# Output of a DFT surrogate for materials that may not exist (not simulated directly)

* cubic NaCa3SiS3 (I-43m, #217): ML-DFT (r2SCAN) εs 11
* trigonal strontium calcium oxide SrCa2O3 (P-3m1, #164): ML-DFT (r2SCAN) εs 15
* PbTh2VO6 (P1): ML-r2SCAN+U and HSE06 εs 25
* monoclinic neodymium barium iridium oxide Nd2BaIrO6 (P21/c, #14): ML-r2SCAN and HSE06 εs 19
* tetragonal hafnium germanate (I41/amd, #141): ML-PBE0 εs 13
* monoclinic calcium ruthenium oxide Ca4Ru2O9 (P21/c, #14): ML-r2SCAN and HSE06 εs 21
* monoclinic Ag2Co2GeO6 (P2/c, #13): ML-r2SCAN+U and HSE06 εs 9
* rhombohedral lithium uranium nitride LiUN3 (R3c, #161): ML-r2SCAN+U and HSE06 εs 30
* rhombohedral RbAsO3 (R-3, #148): ML-DFT (r2SCAN) εs 8
* rhombohedral NaCSO3F3 (R-3, #148): ML-r2SCAN and r2SCAN+rVV10 εs 3.6
* orthorhombic strontium mercury selenide SrHgSe2 (Pmc21, #26): ML-r2SCAN and r2SCAN+rVV10 εs 17
* RbSeF5 (Pa-3): ML-r2SCAN and r2SCAN+rVV10 εs 5.2
* orthorhombic magnesium chromium fluoride MgCr2F6 (Amm2, #38): ML-r2SCAN+U and HSE06 εs 5.6
* tetragonal SrMoTeO6 (P-421m, #113): ML-DFT (r2SCAN) εs 18
* MgBeO2 (Pna21): ML-r2SCAN, with HSE06's ε∞ εs 7
* triclinic neodymium actinium zinc oxide NdAc3Zn4O10 (P1, #1): ML-DFT (r2SCAN) εs 27
* tetragonal aluminum molybdenum oxide Al2MoO6 (I41/amd, #141): ML-r2SCANh εs 13
* Sn2VO6 (P-1): ML-r2SCAN+U and HSE06 εs 25
* Li6HfZr2N6 (Pnnm): ML-DFT (r2SCAN) εs 30
* tetragonal CsNbTeO6 (I-4c2, #120): ML-r2SCAN+rVV10 εs 21
* C6H4Cl2Br2NiO (P2/c): ML-r2SCAN+rVV10 and HSE06 εs 4.0
* YAl(BO3)2 (R-3): ML-r2SCAN+U and HSE06 εs 10
* AgBe2GaSe4 (I-42m): ML-DFT (r2SCAN) εs 9
* YbTe3O8 (P-1): ML-r2SCAN+U, with HSE06's ε∞ εs 20